Machine-learning estimates, not calculations

formula  theory  remark  W_sep [J/m²]
Sr(001) on Al-ended LiAlO2(101) (γ-LiAlO2 structure)  surrogate r2SCAN+rVV10  this method failed a lab check: a work of adhesion's change between two substrates  1.63
Ca(111) on MoC(10−11) (tungsten carbide structure)  surrogate r2SCAN+rVV10  this method has passed no lab check, and failed one on pairs that react  2.35
P-3m1 ZrTe2(0001) on I4/mcm Ta5Ge3(110)  surrogate r2SCAN+rVV10  -  1.47
cubic trivanadium silicide (100)/cubic barium stannate (100) interface  surrogate r2SCAN+rVV10  this method failed a lab check: work of separation  2.82
cubic MgAg(100)/cubic zinc gallate (110) interface  surrogate r2SCAN+rVV10  this method failed a lab check: work of separation  1.87
cubic HoTl(110)/C15 ZrW2(110) interface  surrogate r2SCAN+rVV10  -  3.47
I41/amd WB(001) on P63/mmc Os(10-11)  surrogate r2SCAN+rVV10  -  5.86
hexagonal YGa2(0001)/trigonal CaMg2Bi2(0001) interface  surrogate r2SCAN+rVV10  this method failed a lab check: work of separation  1.43
CuZn(110) deposited on potassium chloride (001)  surrogate r2SCAN+rVV10  this method failed a lab check: a work of adhesion's change between two substrates  0.33
orthorhombic nickel monosilicide (001)/tetragonal Nb3Si2(110) interface  surrogate r2SCAN+rVV10  -  4.2
Fm-3m AgCl(100) on P42/mnm SnO2(100)  surrogate r2SCAN+rVV10  -  0.58
pyrite-type palladium diantimonide (100)/bcc molybdenum(110) interface  surrogate r2SCAN+rVV10  -  2.63
6H silicon carbide (0001)B/rhombohedral boron subarsenide (01-12) interface  surrogate r2SCAN+rVV10  -  4.2
cubic gallium arsenide (111)A/cubic sodium selenide (111) interface  surrogate r2SCAN+rVV10  -  0.51
hexagonal chromium antimonide (10-10)/β-ThCl4(001) interface  surrogate r2SCAN+rVV10  this method failed a lab check: work of separation  0.27
hexagonal zirconium(0001)/zinc-blende aluminum antimonide (100) interface  surrogate r2SCAN+rVV10  this method failed a lab check: work of separation  2.47
I-42d CuInS2(101) on I-42m Cu2ZnGeSe4(101)  surrogate r2SCAN+rVV10  -  1.64
lanthanum(001) deposited on Re-terminated rhenium diboride (0001)  surrogate r2SCAN+rVV10  this method has passed no lab check, and failed one on pairs that react  2.94
α-Ti2Se(010)/cubic boron arsenide (110) interface  surrogate r2SCAN+rVV10  this method failed a lab check: work of separation  2.16
orthorhombic Ag3Sn(100)/fcc platinum(100) interface  surrogate r2SCAN+rVV10  -  3.25
Ce(111) on CdF2(110) (fluorite structure)  surrogate r2SCAN+rVV10  this method failed a lab check: a work of adhesion's change between two substrates  3
trigonal CaZn2As2(10-11)/tetragonal lead chlorofluoride (001) interface  surrogate r2SCAN+rVV10  -  0.43
cubic calcium(100)/hexagonal LiPd(10-11) interface  surrogate r2SCAN+rVV10  -  1.63
Fm-3m ScSb(100) on I-42m Cu2CdSiTe4(001)  surrogate r2SCAN+rVV10  this method failed a lab check: work of separation  1.08